Estimates, from a fitted model

For each compound: ML-estimated bandgap [eV]; ML-estimated polycrystalline Young's modulus [GPa]
VCe2S4: 1.0 100
CsBaAs0.99Se4B0.01: 2.0 21
Li2MgGe3S8: 3.0 51
Ir0.67Se0.1S1.9: 1.5 190
Zn0.97Hg0.03Te: 2.0 60
Na2Si2Zn3S8: 3.7 48
AgIn0.95Al0.05Se2: 1.4 38
Cs3Al3Ge7Se20: 2.3 32
Al2GeSe: 1.8 79
As3Pb6BrO12: 3.4 56
BaGa1.4Nd0.6O4: 4.5 130
Sn4.5Ge0.5Te7: 0.24 40
Bi11H6NS18 [C2/c]: 1.3 42
Rb3LiCr0.6Mo1.4O8: 3.6 32
Sn0.9Ge0.1Se: 0.8 43
Sc1.85Bi0.15O3: 4.7 210
KCl0.7Br0.3: 7.7 22
In0.2Ga1.8HgSe4: 1.9 53
Cs2DyH5: 3.8 27
PdTaNO2 [Pm-3m, cubic]: 1.4 280
LaTe0.01Se1.99: 1.0 90
Li0.2Cs0.8AlO2: 6.5 90
Cu9Se5Pb6O30: 2.3 68
LiYbTe2: 1.4 48